Values estimated by a neural network for materials that may not exist.

Cu5ZnSi (P4/mmm)
functional: ML-r2SCAN
reflectance (550 nm): 70.0 %